Approximate values from a learned model for real and hypothetical materials (not calculations)

Calculations on Ag₅F₈Y in I-4m2 with ML-r²SCAN yield a hole Frohlich coupling of 11.4.